Estimates for ideal, clean interfaces

surrogate r²SCAN+rVV10 gives K3Bi(0001) (P6_3/mmc) on CaSO4(100) (Cmcm) an ideal work of separation of 0.5 J m-2.
surrogate r²SCAN+rVV10 gives Sc2C(01-11) (P-3m1) on Ni5Ge3(100) (C2) an ideal work of separation of 3.4 J m-2.
surrogate r²SCAN+rVV10 predicts that Ac(100) (Fm-3m) on Cu2CdGeTe4(001) (I-42m) (remark: this method failed a lab check: work of separation) has an ideal work of separation of 2 J m-2.
surrogate r²SCAN+rVV10 gives Zr2InN(0001) (P6_3/mmc) on PtCoO2(01-12) (R-3m) an ideal work of separation of 4.5 J m-2.
surrogate r²SCAN+rVV10 predicts that P-3m1 NiTe2(0001) on P6/mmm YCu5(0001) has an ideal work of separation of 1.8 J m-2.
surrogate r²SCAN+rVV10 gives ZnO(11-20) (P6_3mc) on Ag2O3(010) (Fdd2) an ideal work of separation of 1.5 J m-2.
surrogate r²SCAN+rVV10 gives TiO2(100) (P4_2/mnm) on SrSnO3(010) (Pnma) an ideal work of separation of 0.7 J m-2.
surrogate r²SCAN+rVV10 predicts that GdGaO3(100) (Pnma) on Dy2O3(110) (Ia-3) has an ideal work of separation of 1.9 J m-2.
surrogate r²SCAN+rVV10 predicts that Ge(110) (Fd-3m) on MoO3(100) (Pnma) has an ideal work of separation of 0.7 J m-2.
surrogate r²SCAN+rVV10 gives TaN(10-11) (P-62m) on YRh2(110) (Fd-3m) an ideal work of separation of 3.2 J m-2.
surrogate r²SCAN+rVV10 predicts that CuPd(110) on a Ti-terminated Ti5Si3(0001) (Mn5Si3 structure) substrate (remark: this method has passed no lab check, and failed one on pairs that react) has an ideal work of separation of 4 J m-2.
surrogate r²SCAN+rVV10 predicts that MgSc2S4(110) (Fd-3m) on ZnS(110) (F-43m) has an ideal work of separation of 0.6 J m-2.
surrogate r²SCAN+rVV10 predicts that TiB2(10-12) (P6/mmm) on As2O5(100) (P2_12_12_1) (remark: this method failed a lab check: work of separation) has an ideal work of separation of 5.3 J m-2.
surrogate r²SCAN+rVV10 gives TaC(100) (Fm-3m) on CaO2(001) (I4/mmm) (remark: this method failed a lab check: work of separation) an ideal work of separation of 4.5 J m-2.
surrogate r²SCAN+rVV10 gives Ta2C(01-11) (P-3m1) on AgAlO2(10-10) (P6_3/mmc) (remark: this method failed a lab check: work of separation) an ideal work of separation of 2 J m-2.
surrogate r²SCAN+rVV10 predicts that W(110) on a KBr(001) (rock salt structure) substrate (remark: this method failed a lab check: a work of adhesion's change between two substrates) has an ideal work of separation of 0.5 J m-2.
surrogate r²SCAN+rVV10 gives Sr3V2O8(01-12) (R-3m) on Gd2O3(110) (Ia-3) an ideal work of separation of 1.6 J m-2.
surrogate r²SCAN+rVV10 gives Ti3AlC2(0001) (P6_3/mmc) on Hf5Si3(0001) (P6_3/mcm) an ideal work of separation of 4.2 J m-2.
surrogate r²SCAN+rVV10 predicts that Zr5Al3C(10-10) (P6_3/mcm) on Ru5Si3(110) (Pbam) has an ideal work of separation of 4.1 J m-2.
surrogate r²SCAN+rVV10 predicts that CaPtF6(01-12) (R-3) on LaFeO3(100) (Pnma) has an ideal work of separation of 1.2 J m-2.
surrogate r²SCAN+rVV10 gives CsPbCl3(100) (Pm-3m) on Co3O4(100) (Fd-3m) an ideal work of separation of 1.2 J m-2.
surrogate r²SCAN+rVV10 predicts that Cmcm NiB(010) on Fm-3m MnO(100) (remark: this method failed a lab check: work of separation) has an ideal work of separation of 1.3 J m-2.
surrogate r²SCAN+rVV10 predicts that C2/m SrBi2O4(100) on I-42d ZnSnSb2(110) has an ideal work of separation of 0.4 J m-2.
surrogate r²SCAN+rVV10 predicts that ZnTiO3(0001) (R-3) on Li3As(10-10) (P6_3/mmc) has an ideal work of separation of 1.4 J m-2.
surrogate r²SCAN+rVV10 predicts that InSe(0001) (P-6m2) on ZrCl2(0001) (R3m) has an ideal work of separation of 0.2 J m-2.
surrogate r²SCAN+rVV10 gives BiGaO3(001) (Pcca) on HfO2(010) (Pbca) an ideal work of separation of 2.2 J m-2.
surrogate r²SCAN+rVV10 gives PtSn(10-11) (P6_3/mmc) on TiB2(10-12) (P6/mmm) an ideal work of separation of 3.3 J m-2.
surrogate r²SCAN+rVV10 predicts that AuZn(100) (Pm-3m) on Nb(111) (Im-3m) has an ideal work of separation of 3.7 J m-2.
surrogate r²SCAN+rVV10 gives MgTa2O6(101) (P4_2/mnm) on BaAu2O4(110) (I4_1/a) an ideal work of separation of 0.9 J m-2.
surrogate r²SCAN+rVV10 gives HoMg(100) (Pm-3m) on CoCr2O4(100) (Fd-3m) (remark: this method failed a lab check: work of separation) an ideal work of separation of 4.5 J m-2.
surrogate r²SCAN+rVV10 gives SrSn2As2(0001) (R-3m) on CuSbS2(001) (Pnma) (remark: this method failed a lab check: work of separation) an ideal work of separation of 0.5 J m-2.
surrogate r²SCAN+rVV10 predicts that Fm-3m LaH2(110) on Pm-3n W(110) has an ideal work of separation of 2.2 J m-2.